Estimates for ideal, clean interfaces

Calculations on orthorhombic CaAg(010) on a fcc Pd(111) substrate with estimated r2SCAN+rVV10 yield a work of interfacial separation of 2.97 J/m^2.